# Learned estimates of DFT results for possibly hypothetical materials (not calculations)

| crystal | space group | case | method | remark | result |
|---|---|---|---|---|---|
| W₅Si₃/Si(110) Schottky contact | - | - | ML-r²SCAN with HSE06 band edges | this method failed a lab check | Schottky barrier height for electrons 0.54 eV |
| Fe₃OPt | Pm3̄m | - | ML-r²SCAN | - | bulk elastic modulus 192 GPa |
| Mg₂NiV | Pmc2₁ | - | ML-r²SCAN | - | plasma frequency 2.38 eV |
| Ru₃S₅Se | P2₁ | - | ML-HSE06 with spin-orbit coupling | - | estimated Eg 1.42 eV |
| InO₃Sn | P3̄1m | indium vacancy (V_In), in the growth that favours it most | ML-r²SCAN with HSE06 band edges | further charges may be stable | E_form (EF at midgap) 6.75 eV |
| Al₁₃Ir₄ | Pmm2 | - | ML-PBEsol | - | intrinsic resistivity at 300 K 34.8 uOhm cm |
| F₃La | Cmcm | - | ML-r²SCAN | - | bulk elastic modulus 95 GPa |
| Co5Rh7 | R-3m | - | ML-r²SCAN | - | bulk elastic modulus 232 GPa |
| Ge₂Ni₃Si | P2₁/c | - | ML-PBEsol | - | shear modulus 73 GPa |
| BPdZr | P3̄m1 | - | ML-r²SCAN | - | mean linear CTE at 300 K 9.3 10⁻⁶/K |
| Al₂BrClSe₂ | Cm | - | ML-r²SCAN+rVV10 | - | effective mass of electrons 0.42 m_0 |
| a-Nb₀.₅₄Al₀.₄₆O₂.₀₄ | - | - | ML-r²SCAN with HSE06's shift | a learned potential made the glass; this method failed a lab check | estimated Tauc gap 4.34 eV |